However they are worded, all statements below give machine-learned estimates of the named method's results, not calculations or measurements. Some random noise has been added.

The entry for TiAl2 on Si(100) with the vanadium interstitial at the interface (remark: an idealized interface) records the ML-r²SCAN interface segregation energy as -2.08 eV.
[ML-r²SCAN] The best-site segregation energy for the Pd (fcc)/Ge(100) interface with beryllium substituting for Ge (remark: an idealized interface) is -0.9 eV.
For interstitial gold sitting between the Hf2Cu film and the Si(100) surface (remark: an idealized interface), the ML-r²SCAN segregation energy (best interface site versus semiconductor bulk, negative values favour pile-up) is -3.7 eV.
The value we adopt for the ML-r²SCAN segregation energy per atom (most stable interface position minus a position inside the semiconductor) of one copper atom in an interstitial position at an interface site in the Rh2Si/Si(111) stack (remark: an idealized interface) is -1.85 eV.
[ML-r²SCAN] The energy of segregation (dopant at the optimal interface site minus dopant in the semiconductor) for an interstitial scandium atom at the buried interface of LuSi-covered SiGe(100) (remark: an idealized interface) is about -0.84 eV.
The ML-r²SCAN prediction for the best-site segregation energy (interface minus semiconductor interior) of ScNiGa2 on Si(100) with a single hydrogen interstitial at the interface (remark: an idealized interface) is about -1.61 eV.
The ML-r²SCAN prediction for the segregation energy (minimum dopant energy over interface sites minus its energy within the semiconductor) of one silver atom in an interstitial position at an interface site in the Cr3Ga/Si(111) stack (remark: an idealized interface) is about -0.7 eV.
With exchange and correlation described by ML-r²SCAN, the bulk-to-interface transfer energy (dopant energy at the best interface site minus that in the semiconductor) for an interface between TiNi3 and Si(111) containing scandium at an interstitial site (remark: an idealized interface) is -2.9 eV.
